Compound  Space group  System  Method  Remark  Result
MoNb on amorphous HfO2  -  -  ML-r2SCAN  a learned potential made the glass; this method failed a lab check  effective work function 3.78 eV
ZnTeO4  F-43m, No. 216  -  ML-r2SCAN  -  hole mass 3.8 m_e
Hf2ZrAl(21-30) surface  P63/mmc, No. 194  -  ML-r2SCAN  -  work function 3.83 eV
Cs2Mo7O22  C2/c, No. 15  -  ML-r2SCAN  -  electron effective mass 6.7 electron masses
LiLaS2  R-3m, No. 166  Zr at the La position (ZrLa)  ML-r²SCAN with HSE06 band edges  further charges may be stable  transition level above valence band (+1/0) 2.54 eV
PtAlNbO6  P-421m  -  ML-r2SCAN  -  formation energy -2.22 eV per atom
iridium  Fm-3m, No. 225  dilute Sn dopant  ML-r2SCAN  -  heat of solution from its element 0.57 eV
Al0.875In0.125N–In0.0625Al0.1875Ga0.75N heterointerface, coherently strained to (0001)-oriented GaN  -  -  ML-HSE06 + SOC  this method failed a lab check  electron barrier from the first layer into the second -0.61 eV
Zr5Ta15N12  P-3m1, No. 164  -  ML-r2SCAN  -  estimated band gap 0.00 eV
interface between sodium(110) and sodium fluoride (001)  -  -  ML-r²SCAN+rVV10  this method failed a lab check  work of separation 0.20 J/m²
Ca2Y6Ga8Ru3Pt2Au3  P1  -  ML-r2SCAN  -  bulk modulus 94 GPa
Mg2Si  Fm-3m  interstitial H  an ML model of the study of a defect (r²SCAN, against HSE06's band edges)  further charges may be stable  defect's formation energy in mid-gap, under the growth that favours it 1.40 eV